Approximate values: calculated results with some random noise added.

Next is WIr3 deposited on AlGaN2(000-1) (remark: this method failed its lab check), where approximate r2SCAN with HSE06 band edges puts the Schottky barrier Φn at about 1.55 eV.
If you need the ΔE_seg per defect for a Σ3(111) twin boundary in tungsten with phosphorus replacing the host atom at the small-volume site in a 2-fold supercell, approximate r²SCAN gives -2.33 eV.
In approximate HSE06, the binding energy for neutral defects (positive = bound) associated with Ga on Al's site next to a vacancy of Al in α-Al2O3 (R-3c) (remark: Ga_Al–v_Al can rearrange into a lower defect; v_Al can rearrange into a lower defect) is about 0.38 eV.
[approximate HSE06] The (1-/0) CTL above the VBM for an Al–Mg defect pair (Al_B–Mg_B) in h-boron nitride (remark: Al_B–Mg_B(0) has rearranged away from the named sites; Al_B–Mg_B(-1) is lower with its parts further apart) is 2.04 eV.
Based on approximate HSE06, the binding energy for neutral defects (positive = bound) for a B–vacancy defect pair (B_Ge–V_Si) in zinc-blende SiGe (chemically ordered alloy) is estimated at about 0.4 eV.
Method: approximate r2SCAN (Ansatz, relaxing); property: ΔE_seg per defect; structure: the second variant of the Σ7(123) boundary in molybdenum with carbon occupying interstice 2; value: -1.9 eV.
What does approximate r²SCAN give for the grain boundary segregation free energy of Ta in Al at 650 K? about -0.4 eV.
What does approximate r²SCAN give for the activation energy for diffusion of diffusion of Al-site Nb via Al vacancies in aluminium? about 2.85 eV.
The approximate r2SCAN+rVV10 with HSE06 band edges data give the Schottky barrier Φn for Fd-3m ZrMo2(100) on Fm-3m MgSe(100) (remark: this method failed a lab check: a barrier's change between two metals on one substrate) as about 0.7 eV.
Within approximate r²SCAN, the (2+/3+) CTL above the VBM for a Sc–vacancy defect pair (Sc_Mg–V_O) in magnesium monoxide comes to 0.84 eV.
Within the approximate HSE06 (Ansatz, on a learned potential's structure, mesh ang: 24) approximation, the ΔE_seg per defect for a Σ3(112) GB in W with Si segregated to the large-volume substitutional site takes the value -0.21 eV.
If approximate r²SCAN is used for Fe in place of Al or In at the interface of In0.5Al0.5As on InP(001) (1.43×10¹⁴ per cm²), the resulting energy difference ΔE for In-site substitution in the first InP atomic layer, measured from the main interface site is 0.0 eV.
In approximate r²SCAN, the binding energy for (V_N-V_Si)^{1-} from V_N^{1+} + V_Si^{2-} (positive = bound) associated with a vacancy–vacancy defect pair (V_N–V_Si) in β-trisilicon tetranitride (P6_3/m) (remark: v_Si can rearrange into a lower defect) is about 4.33 eV.
Our approximate HSE06 estimate of the metastable (1-/0) CTL below the CBM for Mg on Zr's site in monoclinic ZrO2 (P21/c) is about 3.43 eV.
With approximate HSE06, the binding energy for neutral defects (positive = bound) for a Hf–Sn defect pair (Hf_In–Sn_In) in indium gallium zinc oxide (P2/m, chemically ordered alloy) is -0.05 eV.
The short answer is that the approximate HSE06 + SOC Ec(InAs0.9375Sb0.0625) - Ec(Al0.25Ga0.75Sb) for Al0.25Ga0.75Sb/InAs0.9375Sb0.0625 on GaSb(001) is -1.2 eV.
Result for the junction between In0.125Ga0.875As0.625P0.375 and AlP0.25As0.75 (substrate: GaAs(001)), approximate HSE06 + SOC level, Ev(In0.125Ga0.875As0.625P0.375) - Ev(AlAs0.75P0.25): 0.6 eV.
Question: For a Ge–vacancy defect pair (Ge_La–V_La) in hexagonal lanthanum sesquioxide (P-3m1) (remark: Ge_La–v_La can rearrange into a lower defect), what is the metastable (3-/2-) CTL below the CBM in approximate HSE06? Answer: 0.66 eV.
